A fitted model's guesses for possibly hypothetical materials.

* CrF₆Na₃ (Pna2₁, No. 33): ML-r2SCAN+U and HSE06 largest longitudinal g 26 mV m/N
* RuV (Pm3̄m, No. 221): ML-r2SCAN interband ε2 (5 eV) 12
* MnO₈RbW₂ (C2/m, No. 12): ML-r2SCAN+U shifted to the HSE06 gap onset of direct absorption at 10 per μm 4.9 eV
* Cu₂KSe₃ (Pbam, No. 55): ML-r2SCAN+rVV10 net magnetic moment 0.00 μB/atom
* LiNbO₃ (R3̄c, No. 167): ML-r2SCAN+rVV10 volume 10 Å³/atom
* AlBaCuGa₂ (I4̄m2, No. 119): ML-r2SCAN absorption of a small sphere in water (700 to 1350 nm) 7.6 μm²/μm³
* glassy Ca₀.₆₇Mg₀.₂₂La₀.₁₁O₀.₄₆N₀.₃₉: ML-r2SCAN+rVV10 (remark: a learned potential made the glass) mean bond length 2.48 Å
* Ba₃I₃LaO₃ (Pnma, No. 62): ML-r2SCAN+rVV10 shifted to the HSE06 gap estimated onset above band gap 0.35 eV
* Sr4FeNbO8 (P-1): ML-r2SCAN+U log moment slope with log volume 0.0
* MgNiLaAl (F-43m): ML-r2SCAN rms Fermi velocity 4.0 ×10⁵ m/s
* Li₂Ni₂Pb₃Sc₂Sr₂ (F4̄3m, No. 216), at 300 K: ML-r2SCAN lattice thermal conductivity 2.2 W/(m K)
* Ca₂Ga₃NZr₃ (P6₃/mcm, No. 193): ML-r2SCAN absorption of a small sphere in water (700 to 1350 nm) 5.4 μm²/μm³